Estimates for ideal, clean interfaces

{"formula": "tetragonal La2O2Te (103)/cubic CdS (110) interface", "xc": "ML-estimated r2SCAN+rVV10", "work of separation W_sep [J/m²]": 0.7}
{"formula": "tetragonal Hf3Si2 (111)/orthorhombic ScSi (001) interface", "xc": "ML-estimated r2SCAN+rVV10", "work of separation W_sep [J/m²]": 2.9}